Ba3Y3Cu4Ge8 in Cmcm; ML-DFT (r2SCAN); modulus of rigidity (G) 42.8 GPa